ML-HSE06 hybrid DFT gives orthorhombic Ba2MgAs2 (Ibam, No. 72) a high-frequency dielectric constant of 7.76.
ML-HSE06 hybrid DFT predicts that triclinic Ca5Sn3S11 (P-1, No. 2) has a predicted electronic band gap of 2.93 eV.
ML-r2SCAN+rVV10 gives trigonal ZrGePbO6 (2-1-12) (P-31m, No. 162) a surface energy σ of 1.28 J m-2.
ML-r2SCAN meta-GGA predicts that Fe2Mo3O12 (R-3c) (remark: without LO-TO splitting) has a highest optical phonon frequency at Γ of 1011 1/cm.
ML-r2SCAN meta-GGA predicts that cubic PbFeO3 (Pm-3m, No. 221) has a G of 78 GPa.
ML-RPBE predicts that tetragonal CuZnAl4 (101) (I41/amd, No. 141) has a ΔE_H (RPBE) of -0.16 eV.
ML-r2SCAN+rVV10 predicts that monoclinic Ba3GaSb3 (P21/c, No. 14) has an electron effective mass of 0.76 m_e.
ML-r2SCAN meta-GGA gives orthorhombic Cs2AgVTe2S2 (Fdd2, No. 43) a ΔE_f of -0.96 eV per atom.
ML-r2SCAN+rVV10 gives LiPS3 (Pnma) a hole effective mass m_h* of 1.61 m_e.
ML-r2SCAN with HSE06 band edges predicts that Mg2Er deposited on AlN(0001) (remark: this method failed a lab check; 4f levels left out) has a Φ_Bn of 2.62 eV.
ML-HSE06 hybrid DFT predicts that CsNO4 (Pnma) has a static dielectric constant of 5.15.
ML-HSE06 hybrid DFT predicts that triclinic GeP4IrRu (010) (P-1, No. 2) (from the bulk band edges) has a VBM depth below vacuum of 5.48 eV.
ML-HSE06 hybrid DFT predicts that amorphous La68Si28Al4 oxide (remark: a learned potential made the glass) has a predicted band gap (tail states included) of 5.34 eV.
ML-r2SCAN meta-GGA gives PdSi deposited on CdSe(000-1) an interfacial energy per unit area (γ_int) of 0.74 J m-2.
ML-r2SCAN+rVV10 gives the MoSi2(110)/single-layer SnS2 junction a work of adhesion W_adh for rigid separation of 2.64 J m-2.
ML-r2SCAN+rVV10 with HSE06 band edges gives Li2ZrF6(10-10) (P-31m) covered by MgAu(110) (Pm-3m) (remark: this method failed a lab check) a Φ_Bn of 1.34 eV.
ML-HSE06 hybrid DFT predicts that PrInO3 (P21) (remark: 4f levels left out) has a predicted electronic band gap of 3.84 eV.
ML-RPBE predicts that monoclinic Tm5Pt2 (11-1) (C2/c, No. 15) has a ΔE_H (RPBE) of -0.85 eV.
ML-r2SCAN meta-GGA predicts that Rh3Zn/a-HfO2 (remark: a learned potential made the glass; this method failed a lab check) has a metal gate effective work function of 4.48 eV.
ML-r2SCAN+rVV10 predicts that amorphous Ge28Se50Te19Ga3 (remark: a learned potential made the glass) has a density (d) of 4.56 g cm⁻³.
ML-r2SCAN+rVV10 gives amorphous Si0.82B0.18O0.16N1.17 (remark: a learned potential made the glass) an elastic modulus of 230 GPa.
ML-HSE06 hybrid DFT gives a silver vacancy (V_Ag) in tetragonal AgAlS2 (silver thioaluminate) (I-42d, No. 122) (remark: further charges may be stable) an E(0/-1) - E_VBM of 0.24 eV.
ML-HSE06 hybrid DFT gives triclinic La2Mo2O9 (lanthanum dimolybdate) (P1, No. 1) a predicted electronic band gap of 4.13 eV.
ML-r2SCAN meta-GGA predicts that V2Nb2C3 (C2/m) has a bulk resistivity at room temperature of 26.6 μΩ cm.